Output of a DFT surrogate for possibly hypothetical materials (not calculations):

[ML-r²SCAN] Au2Hg3P10 [R3m]: hole mass = 0.47 m_e